According to ML-r2SCAN, Cu at infinite dilution in tetragonal Sn [No. 141] has a solution enthalpy referenced to the pure solute element of 0.75 eV. According to ML-r²SCAN+rVV10, orthorhombic ordered Mg0.5Cd0.5Te [No. 26] has an effective hole mass of 0.89 mₑ. According to ML-r²SCAN+rVV10 with HSE06 band edges, a TaAs (001) contact on CdCl2 (0001) (remark: this method failed a lab check) has a φBn of 0.57 eV. At the ML-r2SCAN level, hexagonal YCo3Ga2 [No. 191] shows a plasma frequency ωp of 3.01 eV. According to ML-r²SCAN+rVV10, the (20-3) surface plane of monoclinic MgZn2TeSeS [No. 8] (from the bulk band edges) has a VBM depth below vacuum of 5.88 eV. At the ML-r²SCAN+rVV10 level, monoclinic Ag2Se [No. 12] shows a plasma frequency ωp of 1.48 eV. At the ML-r2SCAN level, trigonal SrSb2O6 [No. 162] shows an average electron effective mass of 0.42 mₑ. According to ML-r2SCAN, HfLa/a-Al2O3, with 4.5 interfacial O atoms per nm² (remark: a learned potential made the glass; this method failed a lab check) has an EWF of 3.20 eV. According to ML-r²SCAN+rVV10, Ag2ZrTeO6 [C2/m] has a G of 56 GPa. According to ML-r²SCAN+rVV10 with HSE06 band edges, a HfB2 (10-11) contact on SrTa2O6 (101) (remark: this method failed a lab check) has a φBn of 0.83 eV. At the ML-HSE06 level, CaMnSbO6 [P-31c] shows a predicted electronic band gap of 0.00 eV. According to ML-PBEsol, monoclinic LaNb5Zn3Ga4Ru2 [No. 5] has a heat of formation of -0.33 eV/atom. According to ML-r²SCAN+rVV10, tetragonal C34H24N6O10Mg2 [No. 99] has an average electron effective mass of 7.7 mₑ. At the ML model of a dielectric-dependent hybrid with spin–orbit coupling level, the Pb0.5Sr0.5TiO3/KNbO3 heterojunction, coherently strained to (001)-oriented YLuO3 (remark: this method failed a lab check) shows a VBO (Sr0.5Pb0.5TiO3 relative to KNbO3) of 0.70 eV. According to ML-RPBE, the (10-2) surface plane of monoclinic Ta3Co3Si2Sn4 [No. 14] has an E_ads of CO (RPBE) of -1.65 eV. At the ML-r2SCAN level, tetragonal RbNi(CN)2I [No. 139] shows an average electron effective mass of 5.9 mₑ. At the ML-r2SCAN level, orthorhombic Ga7BSb7N [No. 65] shows a plasma frequency ωp of 1.27 eV. At the ML-r2SCAN level, a single Ti ↔ N site swap in monoclinic Al13TiO7N9 [No. 6] (charge: 0) shows an E_f (close antisite pair) of 5.16 eV. At the ML-HSE06 level, tetragonal CsThPa2Re2N3O10 [No. 82] shows a heat of formation of -2.34 eV/atom. At the ML-r2SCAN level, a neutral missing vanadium atom in tetragonal V3Se [No. 121] (V-rich) shows an E_form of 1.10 eV. According to ML-r²SCAN+rVV10, the (111) surface of Mg4Se3S [Pm-3m] has a VBM depth below vacuum of 5.69 eV. According to ML-PBEsol, PdSc3 [Pm-3m] has a room-temperature resistivity of 81 uOhm cm. According to ML-r²SCAN+rVV10 with HSE06 band edges, a Hf2Ge (101) contact on SrMg2Sb2 (0001) (remark: this method failed a lab check) has a φBn of 0.43 eV. According to ML-r2SCAN, monoclinic Ca8Mg2Pd [No. 12] has a plasma frequency ωp of 3.03 eV.